# Neural-network predictions for materials that may not exist (not first-principles results)

crystal & symmetry & case & method & result \\
\hline
MnRh6Sn & P4/mmm & (001) surface plane & ML-DFT-r2SCAN & work function φ 4.5 eV \\
Tl2InTaS5 & Pnma & - & ML-DFT-r2SCAN & estimated band-gap energy 1.1 eV \\